Properties predicted by machine learning for known or invented materials:

ML-r2SCAN+rVV10 run on Sn2InCuSe5 in Cmc21 finished: reflectivity (633 nm) = 36.4 %
ML-r2SCAN+U+rVV10 run on NpCuBr6 in P-3c1 finished: density ρ = 5.25 g/cc
ML-r2SCAN run on Al3Pa in P63/mmc finished: reflectance at the dip minimum = 53.6 %
ML-r2SCAN run on Zn3PdSc4 in P4/mmm finished: absorption cross section per particle volume (C_abs/V) for a small sphere immersed in water, 700 to 1350 nm = 8.23 μm²/μm³